{"formula": "a-Y-Si-Ba-O-N (cation ratio Y:Si:Ba = 55:39:6, N/(N+O) = 0.23)", "xc": "an ML model of a learned potential", "mass density [g/cc]": 4.4}